Estimates, from a fitted model

For each compound: ML-estimated elastic modulus [GPa]; ML-estimated shear modulus [GPa]; ML-estimated temperature of fusion [K]
TiB$_{0.4925}$Cd$_{1.4775}$ (P6/mmm, no. 191) = 145 57 1400
CrFeGe = 161 60 1400
Ho$_2$Yb$_2$Lu$_2$Sn$_6$S$_{21}$ = 72 28 1400
Li$_2$TiZnO$_4$ = 129 49 1500
EuIr = 89 34 1700
Er$_{0.667}$Yb$_{0.6003}$Tm$_{0.0667}$Lu$_{0.667}$Si$_2$O$_7$ = 193 69 2200
Zr$_{0.77}$Nb$_{0.23}$C = 440 180 3600
BrSi = 22.2 9 610